Estimates, from a fitted model

Columns: ML-estimated melting temperature [K]; ML-estimated modulus of rigidity [GPa]; ML-estimated Debye temperature [K]
B3WCl15, 336, 5.2, 156
Sn2NiCa2S7, 1219, 21, 267
PbLu, 1624, 30, 174
VMo, 2358, 74, 404
DySBr, 1531, 16, 188
K9SbTe6, 981, 6.8, 145
RbSeSiN, 949, 14, 202
NI, 346, 6.3, 120
Mg3N2O8 (P2_1/c, no. 14), 1012, 32, 500
YLu2Br9, 1139, 9, 141
Nb4ClO7, 1856, 64, 422
RuBr4, 460, 6.8, 128
NaOsF5, 728, 14, 236
GdTeCl, 1410, 26, 211
HgIn4As4O, 1075, 25, 203
Ir5Se, 2049, 100, 289
Ru7C3 (P6_3mc, no. 186), 1882, 110, 453
iron(III) iodide, 619, 7.8, 120
Ir5Yb, 2332, 110, 281
TiPr, 1299, 20, 199
europium(III) bromide, 879, 11, 149
Cr0.16W0.84, 3044, 150, 388
BiBa3Br9, 984, 10, 145
SnHgAg2S4, 1104, 15, 183
V2CPb, 1824, 59, 305
Ca2Al3, 1248, 34, 436
Na2Te5 (P2_12_12_1, no. 19), 623, 8, 144
Sn5Ca, 728, 17, 192
WCd2, 1289, 51, 241
Ga13Sr, 630, 28, 266
Pt5Y, 2212, 90, 279
Ba2CdB2O6, 1513, 31, 311